Q: What does ML-DFT (r2SCAN) give for Al3Mo4N8(10-12) surface [P63/mmc, no. 194]?
A: The work function is 4.46 eV.

Task: estimate the ML-r2SCAN+rVV10 result for bilayer 1T′-FeS2 (remark: this method failed a lab check).
Answer: work of separation 0.495 J/m²